At the ML-r²SCAN+rVV10 with HSE06 band edges level, P63/mmc LaSeF(0001) on Cmc21 Ag2GeS3(110), fit 2 shows a hole barrier from LaSeF into Ag₂GeS₃ of 0.00 eV. According to ML-r²SCAN+rVV10 with HSE06 band edges, P63/mmc K3Bi(10-11) on F-43m BP(110) has a hole barrier from K₃Bi into BP of 0.81 eV. At the ML-r²SCAN+rVV10 with HSE06 band edges level, the CuBSe₂(101)/BaO(100) heterointerface shows a hole barrier from CuBSe₂ into BaO of 0.61 eV. At the ML-r²SCAN+rVV10 with HSE06 band edges level, Pca21 ZrO2(210) on Pm-3m SrPtO3(111) shows a hole barrier from ZrO₂ into SrPtO₃ of -1.13 eV. According to ML-r²SCAN+rVV10 with HSE06 band edges, the LaNbO₄(110)/LaOBr(001) heterointerface, lattice match 2 has a hole barrier from LaNbO₄ into LaOBr of 1.83 eV. According to ML-r²SCAN+rVV10 with HSE06 band edges, the MgF₂(100)/La₂Zr₂O₇(110) heterointerface has a hole barrier from MgF₂ into La₂Zr₂O₇ of -3.70 eV. At the ML-r²SCAN+rVV10 with HSE06 band edges level, the Sb₂Se₃(100)/tetragonal GeO₂(110) heterointerface shows a hole barrier from Sb₂Se₃ into GeO₂ of 2.98 eV. At the ML-r²SCAN+rVV10 with HSE06 band edges level, the cubic ZrO₂(111)/tetragonal ZrO₂(101) heterointerface shows a hole barrier from the film into the substrate of 0.41 eV. According to ML-r²SCAN+rVV10 with HSE06 band edges, the NdSF(001)/SrO(100) heterointerface (remark: 4f levels left out) has a hole barrier from NdSF into SrO of -1.22 eV. According to ML-r²SCAN+rVV10 with HSE06 band edges, the Cu₂ZnGeS₄(001)/BeO(101̄0) heterointerface has a hole barrier from Cu₂ZnGeS₄ into BeO of 3.63 eV. At the ML-r²SCAN+rVV10 with HSE06 band edges level, the ZnTe(110)/CeO₂(111) heterointerface shows a hole barrier from ZnTe into CeO₂ of 2.42 eV. At the ML-r²SCAN+rVV10 with HSE06 band edges level, the NaCl(100)/LaScO₃(111) heterointerface, lattice match 2 shows a hole barrier from NaCl into LaScO₃ of -1.32 eV. At the ML-r²SCAN+rVV10 with HSE06 band edges level, the Si(110)/PbTi₃O₇(100) heterointerface shows a hole barrier from Si into PbTi₃O₇ of 1.86 eV. According to ML-r²SCAN+rVV10 with HSE06 band edges, C2/m BaBiO3(10-1) on P3121 AlAsO4(01-12) has a hole barrier from BaBiO₃ into AlAsO₄ of 3.48 eV. According to ML-r²SCAN+rVV10 with HSE06 band edges, the K₂PtCl₆(111)/BaSiN₂(010) heterointerface has a hole barrier from K₂PtCl₆ into BaSiN₂ of -1.96 eV. According to ML-r²SCAN+rVV10 with HSE06 band edges, Cmcm Sr3Sn2O7(100) on Fm-3m CaF2(110) has a hole barrier from Sr₃Sn₂O₇ into CaF₂ of 3.20 eV.